Calculated results with some random noise added

Calculations on a nearest-neighbor Sc_Si–F_i pair in 4H-carborundum with approximate HSE06 yield a binding energy (neutral defects, isolated defects minus complex) of 2.31 eV.

Calculations on Fe on Ga's site next to Ge on Ga's site in beta-Ga2O3 (space group C2/m) with approximate HSE06 yield a binding energy (Fe_Ga^{×} + Ge_Ga^{•} -> (Fe_Ga–Ge_Ga)^{•}, isolated defects minus complex) of -0.33 eV.